## melt-quenched amorphous Zn21.9Ti12.3Ba9.6O56.1
ML-r2SCAN+rVV10 results
remark: a learned potential made the glass
density: 5.05 g/cm³